Values estimated by a neural network for materials that may not exist.

Formula; Space group; Functional; Static dielectric constant
Mg₃WN₄; I4̄2m, no. 121; ML-r2SCAN meta-GGA; 9
Rb₂Ca(N₃)₄; C2/m, no. 12; ML-r2SCAN meta-GGA; 6.2
CeTh₃O₈; R3̄m, no. 166; ML-r2SCAN meta-GGA; 24
Ca₈PbZnFe₆Si₁₆O₄₈; C2, no. 5; ML-r²SCAN+U and HSE06; 10
Ba₂SrGe₄Te₃S₄; Pm, no. 6; ML-r²SCAN+rVV10 and HSE06; 22
CaAs₂O₆; P3̄, no. 147; ML-r²SCAN+U; 10
LiSr2ReO6; I4/m; ML-r2SCAN meta-GGA; 22
BaSrHgSn; F4̄3m, no. 216; ML-r2SCAN meta-GGA; 47
BaAl₄O₇; Pmn2₁, no. 31; ML-r2SCAN meta-GGA; 11
Sr2Pa2O7; Cmc21; ML-HSE06 hybrid DFT; 20
CaCd₁₀SnHg₂Se₁₄; P1̄, no. 2; ML-r²SCAN and r²SCAN+rVV10; 16
YSnF₇; P2₁, no. 4; ML-r2SCAN meta-GGA; 6.4
SrBiO₂F; Cmcm, no. 63; ML-r2SCAN meta-GGA; 13
Be₃₁CrGa₄O₃₈; C2/m, no. 12; ML-r²SCAN and HSE06; 8
Cs₂Fe(TeO₄)₂·2H₂O; P1̄, no. 2; ML-r²SCAN+U and HSE06; 7
RbBeInCl₄; P2₁/m, no. 11; ML-r²SCAN and r²SCAN+rVV10; 14
barysilite-type Pb₃Si₂O₇; -; ML-r2SCAN meta-GGA; 17
RbReO4; I41/a; ML-r2SCAN meta-GGA; 4.9
Ba₂Mg₈Zn₅GaP₄Se₂₄; P1̄, no. 2; ML-r²SCANh; 11
ZnGeF6; R-3; ML-r2SCAN meta-GGA; 5.9
HoMg₂PSe₅S; P1̄, no. 2; ML-r²SCAN and r²SCAN+rVV10; 10
Fr₂CrSe₂; Ibam, no. 72; ML-r2SCAN meta-GGA; 9
TbPO₄; I4₁/amd, no. 141; ML-r2SCAN meta-GGA; 9
Sc12Zn9W2N22; C2/m; ML-r2SCAN meta-GGA; 44